Estimates for ideal, clean interfaces

Compound, Theory, Remark, Result
Bi(01-12) (R-3m) on top of TaN(11-20) (P-62m), ML-estimated r2SCAN+rVV10, -, ideal work of separation (W_sep) 0.7 J/m²
B-terminated ReB2(0001) (rhenium diboride structure) with a Li(110) overlayer, ML-estimated r2SCAN+rVV10, "this method has passed no lab check, and failed one on pairs that react", separation work 2.76 J/m²
YCu5(0001) (P6/mmm) on top of ScPd3(111) (Pm-3m), ML-estimated r2SCAN+rVV10, -, ideal work of separation (W_sep) 3.73 J/m²
Im-3m W(111) on C2/m Gd3BiO3(20-1), ML-estimated r2SCAN+rVV10, this method failed a lab check: work of separation, ideal work of separation (W_sep) 3.11 J/m²
Si(100) (Fd-3m) on top of Ca2GeO4(010) (Pnma), ML-estimated r2SCAN+rVV10, -, ideal work of separation (W_sep) 1.84 J/m²
Ba2NF(10-14) (R-3m) on top of BeO(10-10) (P63mc), ML-estimated r2SCAN+rVV10, -, ideal work of separation (W_sep) 0.54 J/m²
BeAl2O4(101) (olivine structure) with an Ir(111) overlayer, ML-estimated r2SCAN+rVV10, this method failed a lab check: a work of adhesion's change between two substrates, separation work 1.27 J/m²
Ti2InN(0001) (P63/mmc) on top of LaGa2(0001) (P6/mmm), ML-estimated r2SCAN+rVV10, -, ideal work of separation (W_sep) 3.68 J/m²